Estimates from a network trained on simulations for known or invented materials (not simulated directly):

With ML-r2SCAN, we obtain for HfNiGa$_{2}$ (space group Cmcm, no. 63) a cohesion energy calculated with SO coupling of 4.6 eV/atom.
With ML-r2SCAN, we obtain for Ta$_{3}$Ag$_{2}$Sb$_{2}$PO$_{16}$ (space group C2/m, no. 12) a cohesion energy calculated with SO coupling of 5.6 eV/atom.
Calculations on ordered Ba$_{0.5}$Ca$_{0.5}$AuSi (space group P4mm, no. 99) with ML-r2SCAN+rVV10 yield a cohesion energy calculated with SO coupling of 4.3 eV/atom.
With ML-r2SCAN, we obtain for ordered Ca$_{6}$In$_{6}$Si$_{4.5}$Sn$_{2.5}$Ni$_{8}$ (space group I4/mmm, no. 139) a cohesion energy calculated with SO coupling of 3.9 eV/atom.
With ML-r2SCAN+rVV10, we obtain for Rb$_{3}$NbSe$_{4}$ (space group Pnma, no. 62) a cohesion energy calculated with SO coupling of 3.8 eV/atom.
With ML-r2SCAN, we obtain for Au$_{2}$SnGa$_{2}$ (space group P6$_{3}$/mmc, no. 194) a cohesion energy calculated with SO coupling of 3.4 eV/atom.
With ML-r2SCAN+rVV10, we obtain for SrMnSb$_{3}$ (space group Pbcm, no. 57) a cohesion energy calculated with SO coupling of 3.3 eV/atom.
With ML-r2SCAN+rVV10, we obtain for Ti5In3Sb4 (space group Pnnm) a cohesion energy calculated with SO coupling of 4.0 eV/atom.
Calculations on Sc$_{6}$Sb$_{3}$As$_{2}$Te (space group C2/m, no. 12) with ML-r2SCAN yield a cohesion energy calculated with SO coupling of 4.6 eV/atom.
With ML-r2SCAN, we obtain for MgAlCu$_{5}$ (space group Pnnm, no. 58) a cohesion energy calculated with SO coupling of 3.7 eV/atom.
With ML-r2SCAN+rVV10, we obtain for Cs4LiIH2 (space group Pbcn) a cohesion energy calculated with SO coupling of 1.9 eV/atom.
With ML-r2SCAN, we obtain for Ru2CuIr5 (space group Amm2) a cohesion energy calculated with SO coupling of 6.0 eV/atom.
With ML-r2SCAN, we obtain for Pt$_{2}$SnGe$_{2}$ (space group P6$_{3}$/mmc, no. 194) a cohesion energy calculated with SO coupling of 4.6 eV/atom.
With ML-r2SCAN, we obtain for Hf2BSb3 (space group P-4m2) a cohesion energy calculated with SO coupling of 4.7 eV/atom.
Calculations on Sr$_{2}$Pd$_{3}$CuAl$_{4}$ (space group P-4m2, no. 115) with ML-r2SCAN yield a cohesion energy calculated with SO coupling of 4.0 eV/atom.
With ML-r2SCAN, we obtain for Ti5Y4Sn (space group P4/mmm) a cohesion energy calculated with SO coupling of 4.3 eV/atom.
Calculations on Sc$_{4}$MoSi$_{3}$ (space group I4/mcm, no. 140) with ML-r2SCAN yield a cohesion energy calculated with SO coupling of 5.2 eV/atom.
Calculations on Ca$_{2}$SnHfBi$_{4}$ (space group Aem2, no. 39) with ML-r2SCAN+rVV10 yield a cohesion energy calculated with SO coupling of 3.3 eV/atom.
With ML-r2SCAN, we obtain for MnSn$_{3}$RuAu (space group C2/m, no. 12) a cohesion energy calculated with SO coupling of 3.8 eV/atom.
Calculations on BaSi$_{6}$As$_{2}$Ru (space group P-1, no. 2) with ML-r2SCAN yield a cohesion energy calculated with SO coupling of 4.5 eV/atom.
Calculations on Yb$_{6}$Ga$_{16}$Zr$_{7}$ (space group Fm-3m, no. 225) with ML-r2SCAN yield a cohesion energy calculated with SO coupling of 4.0 eV/atom.
Calculations on Y$_{12}$BiAsPt$_{4}$Se$_{6}$ (space group Imma, no. 74) with ML-r2SCAN yield a cohesion energy calculated with SO coupling of 5.4 eV/atom.
With ML-r2SCAN, we obtain for Fe$_{6}$AuZn$_{5}$ (space group P2/m, no. 10) a cohesion energy calculated with SO coupling of 3.2 eV/atom.
With ML-r2SCAN, we obtain for ordered Ba$_{0.5}$Ca$_{0.5}$CO$_{3}$ (space group P-1, no. 2) a cohesion energy calculated with SO coupling of 6.0 eV/atom.